These calculated values have been blurred a little, so none is exact

Task: estimate the approximate r²SCAN result for interstitial titanium diffusion in germanium oxide (P3₁21) (α-quartz, q=+2) (remark: At the highest saddle the closed shell isn't the lowest electronic state).
Answer: migration barrier (in all three dimensions) 2.3 eV

Task: estimate the approximate r²SCAN result for interstitial sodium diffusion in silicon carbide (F4̄3m) (3C, q=+1).
Answer: migration barrier (in all three dimensions) 1.99 eV

Q: What does approximate HSE06 give for interstitial germanium diffusion in boron nitride (F4̄3m) (zinc-blende, q=+2)?
A: The migration barrier (in all three dimensions) is 5.12 eV.

Q: What does approximate r²SCAN give for interstitial beryllium diffusion in magnesia (q=+2)?
A: The migration barrier (in all three dimensions) is 2.51 eV.

Q: What does approximate r²SCAN give for interstitial tin diffusion in hafnium dioxide (P2₁/c) (monoclinic, q=+4)?
A: The migration barrier (within the (-1 0 2) plane) is 2.38 eV.

Task: estimate the approximate r²SCAN result for interstitial phosphorus diffusion in zinc(II) selenide (q=+1).
Answer: migration barrier (in all three dimensions) 1.02 eV

Q: What does approximate r²SCAN give for K migration by the interstitial mechanism in TiO2 (I41/amd) (anatase, charge +1)?
A: The migration barrier (in all three dimensions) is 0.84 eV.

Q: What does approximate r²SCAN give for Cl migration by the vacancy mechanism in Al2O3 (C2/m) (θ-phase, on O's site, paired with a vacancy of O, charge +3)?
A: The migration barrier (along [0 1 0]) is 2.46 eV.